# Estimates from a network trained on simulations for known or invented materials (not first-principles results)

formula & space group & system & functional & result \\
\hline
intermetallic Sr$_5$Mg$_4$ & No. 12 & - & ML-r²SCAN & imaginary part of the interband dielectric function at 1.5 eV 10.0 \\
Tl2MgTe4 & R-3m & - & ML-r²SCAN & calculated density 6.55 g/cm^3 \\
lanthanum silver antimonide (La$_3$Ag$_3$Sb$_8$) & No. 71 & - & ML-r²SCAN & imaginary part of the interband dielectric function at 1.25 eV 25.4 \\
TaZn2Ga & P4/mmm & - & ML-r²SCAN & imaginary part of the interband dielectric function at 1.25 eV 11.0 \\
FeHfTe & P4/nmm & - & ML-r²SCAN & predicted band-gap energy (incl. SOC) 0.04 eV \\
SrYInBr6 & Pc & - & ML-r2SCAN+rVV10 shifted to the HSE06 gap & birefringence in the long-wavelength limit 0.036 \\
strontium aluminum antimonide (Sr$_5$Al$_2$Sb$_6$) & No. 62 & - & ML-r2SCAN+rVV10 & m$_h$* (∥ c) 0.47 m_e \\
intermetallic ScRh$_2$Ag$_3$ & No. 191 & - & ML-r²SCAN & reflectivity for light of wavelength 550 nm 56.6 % \\
WIr & Cmmm & neutral W vacancy, W-rich & ML-r²SCAN & defect formation energy (no ionic relaxation) 3.18 eV \\
SiGe (Ge fraction 0.96875)/SiGe (Ge fraction 0.875), strained to Si$_{0.25}$Ge$_{0.75}$ (001) & - & - & ML-HSE06 + spin-orbit coupling & predicted bandgap of Si$_{0.125}$Ge$_{0.875}$ 0.84 eV \\
intermetallic Ni$_3$Ir & No. 47 & - & ML-r²SCAN & calculated density 13.1 g/cm^3 \\
niobium thallium carbide (Nb$_8$TlC$_4$) & No. 12 & - & ML-r²SCAN & minimum reflectance of the dip 47.7 % \\
intermetallic Th$_3$In$_4$ & No. 148 & - & ML-r²SCAN & imaginary part of the interband dielectric function at 0.5 eV 95 \\
KLiGe$_6$Bi$_6$Se$_{16}$ & No. 4 & - & ML-r2SCAN+rVV10 & frequency of the highest phonon mode 290 cm^-1 \\
intermetallic Ga$_3$Zn & No. 64 & - & ML-r²SCAN & elastic constant C$_{12}$ 48 GPa \\